Calculated results with some random noise added

Within approximate HSE06, Si at a site normally held by Hf next to the H_i defect in monoclinic HfO2 is found to have a binding energy, neutral complex from neutral partners of 1.84 eV.

Li on Ga's site next to Sc on Ga's site in hexagonal GaN was studied in approximate HSE06, where its fixed-charge binding energy (q = -1) equals -0.03 eV.

A H atom at an interstitial site beside Sn substituting for Si in alpha-quartz SiO2 was studied in approximate HSE06, where its reaction energy gain for Sn_Si(0) + H_i(0) → Sn_Si–H_i(0) equals 1.4 eV.

Within approximate HSE06, a Si atom occupying an As site beside a Si atom occupying an As site in zinc-blende BAs is found to have a binding energy (positive if they attract) (Fermi level at the conduction band's bottom) of -0.59 eV.